Estimates, from a fitted model

Columns: ML-estimated high-frequency dielectric constant; ML-estimated linear thermal expansion coefficient [10⁻⁶/K]; ML-estimated melting point [K]; ML-estimated energy gap [electron-volts]
PbZr0.25Ti0.75O3 (lead zirconium titanium oxide): 5.8, 6.7, 1397, 3.8
AgB5O8: 2.62, 11, 1020, 4.3
Mn0.9Fe0.1O: 4.80, 12, 1849, 3.4
RbNaO: 2.95, 29, 960, 3.1
LuO3Te: 4.10, 12, 1538, 3.5
Ni2NbFeO6: 5.4, 9, 1774, 2.0
SnGa2Te4 (tin gallium telluride) (Fd-3m, no. 227): 13.4, 15, 926, 0.63
MgSnP2 (magnesium tin phosphide): 7.9, 4.6, 1190, 1.9
Fe2S3 (iron sulfide) (R-3c, no. 167): 14.6, 16, 1256, 0.66
SmSb0.85As0.15Se4: 9.0, 13, 1146, 1.2
RbAlS2: 3.54, 22, 1269, 4.6
Ba4Ti3O10 (barium titanium oxide): 4.71, 11, 1799, 3.4
GaH3 (gallium hydride) (Pnma, no. 62): 3.41, 28, 219, 5.8
AsCrO7Tb2: 3.82, 6.9, 2042, 3.1
Sn2Bi2Te4Se: 33.9, 18, 865, 0.32
Gd2Bi4Si3O15: 4.47, 7.6, 1547, 3.9
ZnAg2SnSe2S2: 6.8, 6.2, 1137, 1.6
Ca3Ti2O7: 4.73, 13, 2086, 3.4
Mg2S3Se8Tb4Y2: 6.2, 11, 1681, 2.1
TeSe2: 14.0, 27, 628, 1.2
La0.3Pr0.7Br3 (lanthanum praseodymium bromide): 4.01, 26, 977, 4.9
Cu0.54Ag0.46In5S8 (copper silver indium sulfide): 6.6, 10, 1269, 1.5
Al0.5In0.5N: 5.1, 4.5, 2085, 2.9
MoCl4 (molybdenum chloride): 4.73, 24, 557, 1.5
Ag2HgSiSe4: 7.7, 6.5, 1050, 1.5
KAlSe2 (potassium aluminum selenide) (C2/c, no. 15): 4.01, 25, 1094, 3.5
Cd0.1W0.9S2 (cadmium tungsten sulfide) (P-6m2, no. 187): 11.0, 7.5, 1543, 1.9
DyNb5Ni2O16 (dysprosium niobium nickel oxide): 5.3, 7.7, 1814, 2.8
GdIr2I11 (gadolinium iridium iodide): 6.0, 27, 786, 1.5
Y2Fe4Mn2O11 (yttrium iron manganese oxide): 5.4, 9, 1717, 1.2
BrCl3 (P-1, no. 2): 3.95, 47, 209, 2.6
K3HgI5 (potassium mercury iodide): 3.46, 35, 659, 3.0